{"formula": "SrSi2O5", "sg": "C2", "xc": "ML-r2SCAN", "remark": "without LO-TO splitting", "highest Γ-point phonon frequency [cm⁻¹]": 1085}
{"formula": "Ca4ZrN4", "sg": "P-43m", "xc": "ML-r2SCAN", "remark": "without LO-TO splitting", "highest Γ-point phonon frequency [cm⁻¹]": 648}
{"formula": "NASICON-type PbTi4(PO4)6", "xc": "ML-r²SCAN+U", "remark": "without LO-TO splitting", "highest Γ-point phonon frequency [cm⁻¹]": 1243}
{"formula": "CuZn2GaTe4", "sg": "I-42m", "xc": "ML-HSEsol", "remark": "without LO-TO splitting", "highest Γ-point phonon frequency [cm⁻¹]": 213}
{"formula": "Np(PS4)Br", "sg": "P21/c", "xc": "ML-r2SCAN", "remark": "without LO-TO splitting", "highest Γ-point phonon frequency [cm⁻¹]": 598}
{"formula": "Sc5Co6Al", "sg": "Cmmm", "xc": "ML-r2SCAN", "remark": "without LO-TO splitting", "highest Γ-point phonon frequency [cm⁻¹]": 326}
{"formula": "MgHfZrIn", "sg": "P1", "xc": "ML-r2SCAN", "remark": "without LO-TO splitting", "highest Γ-point phonon frequency [cm⁻¹]": 244}
{"formula": "BaCu2HfO5", "sg": "P4/mbm", "xc": "ML-r2SCAN", "remark": "without LO-TO splitting", "highest Γ-point phonon frequency [cm⁻¹]": 703}
{"formula": "CsKV2H4S2O6", "sg": "P-1", "xc": "ML-r2SCAN", "remark": "without LO-TO splitting", "highest Γ-point phonon frequency [cm⁻¹]": 3519}
{"formula": "Y4InN3", "sg": "P63/mmc", "xc": "ML-r2SCAN", "remark": "without LO-TO splitting", "highest Γ-point phonon frequency [cm⁻¹]": 498}
{"formula": "Tl2CrS4", "sg": "Pmna", "xc": "ML-r²SCAN+rVV10", "remark": "without LO-TO splitting", "highest Γ-point phonon frequency [cm⁻¹]": 496}
{"formula": "BaSrAg4O4", "sg": "P-1", "xc": "ML-r2SCAN", "remark": "without LO-TO splitting", "highest Γ-point phonon frequency [cm⁻¹]": 519}